Surrogate-model predictions

Q: What does ML-predicted r2SCAN+rVV10 give for a Pd4S (001)/Nb3Al2C (100) junction?
A: The ideal work of separation (W_sep) is 4.98 J/m2.

Task: estimate the ML-predicted r2SCAN+rVV10 result for a film of CoAl (110) on fluorite-type CeO2 (111) (remark: this method failed a lab check: a work of adhesion's change between two substrates).
Answer: separation work 1.88 J/m2

Q: What does ML-predicted r2SCAN+rVV10 give for a NbRu (101)/cubic CdS (110) junction (remark: this method failed a lab check: work of separation)?
A: The ideal work of separation (W_sep) is 2.09 J/m2.

Task: estimate the ML-predicted r2SCAN+rVV10 result for Pa-3 PdAs2(100) on Fm-3m KCl(100) (remark: this method failed a lab check: work of separation).
Answer: ideal work of separation (W_sep) 0.32 J/m2

Task: estimate the ML-predicted r2SCAN+rVV10 result for a TaSb2 (20-1)/TiSb2 (112) junction.
Answer: ideal work of separation (W_sep) 1.23 J/m2

Task: estimate the ML-predicted r2SCAN+rVV10 result for a CaAgP (0001)/K2PdCl6 (111) junction.
Answer: ideal work of separation (W_sep) 1.51 J/m2

Q: What does ML-predicted r2SCAN+rVV10 give for P63/mmc Dy(10-10) on R-3m SrSn2As2(0001)?
A: The ideal work of separation (W_sep) is 1.88 J/m2.

Task: estimate the ML-predicted r2SCAN+rVV10 result for a CuAu (001)/Ca2Ge (001) junction (remark: this method failed a lab check: work of separation).
Answer: ideal work of separation (W_sep) 2.29 J/m2

Q: What does ML-predicted r2SCAN+rVV10 give for a Ru2Si (010)/Sr3SiO (100) junction (remark: this method failed a lab check: work of separation)?
A: The ideal work of separation (W_sep) is 1.59 J/m2.

Q: What does ML-predicted r2SCAN+rVV10 give for a TiSi2 (010) [Cmcm]/Pd4S (001) junction?
A: The ideal work of separation (W_sep) is 4.61 J/m2.

Task: estimate the ML-predicted r2SCAN+rVV10 result for a NiAs (10-10)/ScPt (110) junction.
Answer: ideal work of separation (W_sep) 2.07 J/m2

Q: What does ML-predicted r2SCAN+rVV10 give for P63/mmc La(0001) on Pnma NiSi(001)?
A: The ideal work of separation (W_sep) is 3.04 J/m2.

Q: What does ML-predicted r2SCAN+rVV10 give for a HfC (100)/CaO2 (001) junction (remark: this method failed a lab check: work of separation)?
A: The ideal work of separation (W_sep) is 1.65 J/m2.

Task: estimate the ML-predicted r2SCAN+rVV10 result for a TaSi2 (0001)/KLaO2 (0001) junction (remark: this method failed a lab check: work of separation).
Answer: ideal work of separation (W_sep) 0.41 J/m2

Task: estimate the ML-predicted r2SCAN+rVV10 result for R-3m SrUO4(01-12) on P4/nmm SmSF(001).
Answer: ideal work of separation (W_sep) 0.56 J/m2

Task: estimate the ML-predicted r2SCAN+rVV10 result for a SrMg (111)/In (101) junction.
Answer: ideal work of separation (W_sep) 1.59 J/m2

Q: What does ML-predicted r2SCAN+rVV10 give for a MgGeP2 (100)/FeAs2 (001) junction?
A: The ideal work of separation (W_sep) is 1.72 J/m2.

Task: estimate the ML-predicted r2SCAN+rVV10 result for a film of CuAu (101) on rutile-type IrO2 (101) (remark: this method has passed no lab check, and failed one on pairs that react).
Answer: separation work 1.8 J/m2

Task: estimate the ML-predicted r2SCAN+rVV10 result for a film of CoAl (110) on O-ended delafossite-type PtCoO2 (0001) (remark: this method has passed no lab check, and failed one on pairs that react).
Answer: separation work 3.74 J/m2

Task: estimate the ML-predicted r2SCAN+rVV10 result for an Os (0001)/PbTe (100) junction (remark: this method failed a lab check: work of separation).
Answer: ideal work of separation (W_sep) 1.86 J/m2

Task: estimate the ML-predicted r2SCAN+rVV10 result for a Ti6Ge5 (011)/TiSi (001) junction.
Answer: ideal work of separation (W_sep) 2.96 J/m2

Task: estimate the ML-predicted r2SCAN+rVV10 result for an orthorhombic perovskite BaTiO3 (010)/InP (100) junction.
Answer: ideal work of separation (W_sep) 0.81 J/m2

Task: estimate the ML-predicted r2SCAN+rVV10 result for I4/mmm Sr2TiO4(001) on F-43m GaAs(100).
Answer: ideal work of separation (W_sep) 1.18 J/m2

Task: estimate the ML-predicted r2SCAN+rVV10 result for a Ni2Si (001)/NbSe2 (0001) junction.
Answer: ideal work of separation (W_sep) 1.4 J/m2